Estimated by a model fitted to DFT

With ML-estimated r2SCAN meta-GGA, we obtain for Ti-vacancy-assisted migration of Ti-site Hf in titanium nitride a migration barrier of 4.57 eV. Calculations on B_Be–Sr_Be in wurtzite beryllium oxide with estimated HSE06 hybrid DFT (remark: shallow levels aren't counted) yield an E(5-/4-) - E_VBM of 9.54 eV. Calculations on Sn_Mo–Sn_Mo in molybdenite (molybdenum disulfide) in P63/mmc, no. 194 with ML-HSE06 hybrid DFT yield an association energy (energy cost of separating the pair) for Sn_Mo⁻ + Sn_Mo⁻ → (Sn_Mo-Sn_Mo)²⁻ of -0.02 eV. Calculations on Sb on Ga's site next to Te on O's site in β-Ga2O3 in C2/m with ML-estimated HSE06 hybrid DFT (remark: shallow levels aren't counted) yield an E_CBM - E(0/2+) of 0.91 eV. With ML-HSE06 hybrid DFT, we obtain for C on O's site next to Se on O's site in HfO2 in Pca21 (remark: shallow levels aren't counted) an E(4+/6+) - E_VBM of 2.54 eV. With estimated r2SCAN meta-GGA, we obtain for Mo_i migration in zinc selenide (q=+1) a migration barrier of 0.89 eV. With ML-predicted HSE06 hybrid DFT, we obtain for I_O–Sb_Ge in rutile germanium dioxide in P42/mnm, no. 136 an association energy (energy cost of separating the pair) for I_O⁺ + Sb_Ge⁺ + 2 e⁻ → (I_O-Sb_Ge)⁰ of -0.59 eV. With surrogate HSE06 hybrid DFT, we obtain for Cr_i–N_i in monoclinic zirconia an association energy (energy cost of separating the pair) for Fermi level at the host's own trapped hole's level of -1.17 eV. Calculations on the complex formed by Se incorporated on the S sublattice and a vanadium interstitial in zinc-blende ZnS in F-43m, no. 216 with surrogate HSE06 hybrid DFT yield an association energy (energy cost of separating the pair) for Fermi energy at the conduction band edge of 0.26 eV. Calculations on Ba_In–Nb_Ga in IGZO in P2/m, no. 10 (ordered alloy structure) with ML-estimated HSE06 hybrid DFT yield an association energy (energy cost of separating the pair) for Ba_In⁰ + Nb_Ga²⁺ → (Ba_In-Nb_Ga)²⁺ of 0.22 eV. With estimated HSE06 hybrid DFT, we obtain for As_Ga–In_Ga in gallium arsenide an association energy (energy cost of separating the pair) for neutral defects of 0.08 eV. With ML-r2SCAN meta-GGA, we obtain for Ti-vacancy-assisted migration of Ti-site Pd in titanium carbide in Fm-3m, no. 225 (rock-salt) a migration barrier of 4.77 eV.